Rough figures, taken from calculations and perturbed at random

- garnet Y₃Al₅O₁₂, N–vacancy pair moving on the O sublattice, q = -1: approximate DFT-r2SCAN (remark: At the highest saddle the closed shell isn't the lowest electronic state) migration barrier along [1 1̄ 1̄] 3.28 eV